ML-r2SCAN+rVV10 with HSE06 band edges gives the Tl self-interstitial in TlNaO (space group I4/mmm) (growth conditions giving the lowest defect formation energy) (remark: further charges may be stable) a defect formation energy with E_F halfway between the VBM and CBM of 2.2 eV. ML-r2SCAN with HSE06 band edges predicts that the As self-interstitial in AlGa7As8 (space group F-43m) (growth conditions giving the lowest defect formation energy) (remark: further charges may be stable) has a defect formation energy with E_F halfway between the VBM and CBM of 3.5 eV. ML-r2SCAN with HSE06 band edges predicts that Ti on Li's site in Li2Ti6O13 (space group C2/m) (in the growth that favours it most) (remark: further charges may be stable) has a defect formation energy with E_F halfway between the VBM and CBM of -2.6 eV. an ML model of the study of a defect (r2SCAN+rVV10, against HSE06's band edges) gives an interstitial H atom in Ge2TeI2 (space group Pnma) (remark: further charges may be stable) a ΔE_f of the defect at midgap under optimal growth conditions for its formation of 1.3 eV. ML-r2SCAN with HSE06 band edges predicts that a S vacancy in gamma-lithium thiophosphate (growth conditions giving the lowest defect formation energy) (remark: further charges may be stable) has a defect formation energy with E_F halfway between the VBM and CBM of 1.4 eV. ML-r2SCAN+rVV10 with HSE06 band edges predicts that interstitial Mg in MgTa2Co3Sb3 (space group Cc) (in the growth that favours it most) (remark: further charges may be stable) has a defect formation energy with E_F halfway between the VBM and CBM of 2.7 eV. ML-r2SCAN+rVV10 with HSE06 band edges gives As at the Se position in zirconium triselenide (space group P2_1/m) (growth conditions giving the lowest defect formation energy) (remark: further charges may be stable) a defect formation energy with E_F halfway between the VBM and CBM of 1.2 eV. ML-r2SCAN with HSE06 band edges gives Cl at the S position in CuAu-ordered copper aluminum disulfide (growth conditions giving the lowest defect formation energy) (remark: further charges may be stable) a defect formation energy with E_F halfway between the VBM and CBM of 1.4 eV.